Properties predicted by machine learning for materials that may not exist (not first-principles results).

Na3InSc2S6 in C2/m by ML-r²SCAN → density-of-states mass of conduction electrons 1.7 m0
Dy$_3$CuGeSe$_7$ in P6$_3$ by ML-r²SCAN → density-of-states mass of conduction electrons 0.6 m0
Sr$_4$Li$_4$Al$_3$GaH$_{24}$ in P6$_3$ by ML-r²SCAN → density-of-states mass of conduction electrons 1.8 m0
CsTaSeS$_2$ in P-1 by ML-r2SCAN+rVV10 → density-of-states mass of conduction electrons 2.5 m0
SrAgCuSiSe$_4$ in I-4 by ML-r2SCAN+rVV10 → density-of-states mass of conduction electrons 0.23 m0
Al4C2SeS in P3m1 by ML-r²SCAN → density-of-states mass of conduction electrons 0.7 m0
CsAlSi2As4 in P2 by ML-r2SCAN+rVV10 → density-of-states mass of conduction electrons 0.7 m0
Sr$_{10}$Mg$_5$Cr$_2$Mo$_3$O$_{30}$ in P2$_1$/c by ML-r²SCAN → density-of-states mass of conduction electrons 5 m0
Rb$_6$HgF$_8$ in P-3 by ML-r²SCAN → density-of-states mass of conduction electrons 0.8 m0
Cs$_3$Rb$_2$Cu$_4$Bi$_3$Cl$_{18}$ in P1 by ML-r2SCAN+rVV10 → density-of-states mass of conduction electrons 1.6 m0
Ra$_6$OSe$_3$S$_2$ in C2/m by ML-r2SCAN+rVV10 → density-of-states mass of conduction electrons 0.8 m0
NaAcZr$_2$N$_4$ in Cmcm by ML-r²SCAN → density-of-states mass of conduction electrons 0.6 m0
Sr$_3$Li$_4$CaGd$_4$S$_{12}$ in P3 by ML-r²SCAN → density-of-states mass of conduction electrons 3 m0
Cs3SiP3 in C2/m by ML-r2SCAN+rVV10 → density-of-states mass of conduction electrons 1.7 m0
Sn$_4$(P$_2$Se$_6$)$_3$ in P2$_1$/c by ML-r2SCAN+rVV10 → density-of-states mass of conduction electrons 1.4 m0
Pb$_2$CuO$_2$Cl$_2$ in I4/mmm by ML-r2SCAN+rVV10 → density-of-states mass of conduction electrons 2.6 m0
MnTiSe3 in C2/m by ML-r2SCAN+rVV10 → density-of-states mass of conduction electrons 1.7 m0
Li$_4$CdO$_3$ in Cc by ML-r²SCAN → density-of-states mass of conduction electrons 0.5 m0
Sr$_2$InAlTe$_5$ in Cmc2$_1$ by ML-r2SCAN+rVV10 → density-of-states mass of conduction electrons 0.6 m0
KMnCl$_3$ in P4/mbm by ML-r2SCAN+U → density-of-states mass of conduction electrons 2.4 m0
HgNpO$_4$ in Cmmm by ML-r2SCAN+U → density-of-states mass of conduction electrons 4 m0
Na$_5$FrTe$_3$ in P2/m by ML-r2SCAN+rVV10 → density-of-states mass of conduction electrons 0.24 m0
KLi$_2$AsS$_4$ in I-42m by ML-r²SCAN → density-of-states mass of conduction electrons 0.7 m0
C$_{14}$H$_8$Br$_2$O$_4$ in Pc by ML-r2SCAN+rVV10 → density-of-states mass of conduction electrons 6 m0
C$_{10}$F$_{20}$MgN$_{10}$O$_{10}$ in P-1 by ML-r2SCAN+rVV10 → density-of-states mass of conduction electrons 13 m0
tetragonal PdRb₂I₂Br₄ in I4/mmm by ML-r2SCAN+rVV10 → density-of-states mass of conduction electrons 0.8 m0
Mg4O3(OH)2 in P-3m1 by ML-r2SCAN+rVV10 → density-of-states mass of conduction electrons 0.5 m0
CaY$_4$ScSbS$_{12}$ in P-3 by ML-r²SCAN → density-of-states mass of conduction electrons 3 m0
Cs$_2$CaHfO$_4$ in P2/m by ML-r²SCAN → density-of-states mass of conduction electrons 0.8 m0
TiBAsPt2O9 in P2 by ML-r²SCAN → density-of-states mass of conduction electrons 2.5 m0
tetragonal UNa₂Cl₆ in P4₂/mnm by ML-r2SCAN+U+rVV10 → density-of-states mass of conduction electrons 16 m0
KFeF$_6$ in C2/m by ML-r2SCAN+U → density-of-states mass of conduction electrons 12 m0